CuZn₂MnSe₄ (space group Pm) by ML-HSE06 -> predicted band gap Eg 0.00 eV
CaAu₆Bi₂ (space group P3m1) by ML-r2SCAN -> shear modulus μ 18.7 GPa
La₄Ga₃Al (space group Pmm2) by ML-r2SCAN -> free-carrier plasma frequency 2.15 eV
NbRh in contact with a-Al₂O₃ by ML-r2SCAN (remark: a learned potential made the glass) -> unrelaxed work of separation 2.35 J m-2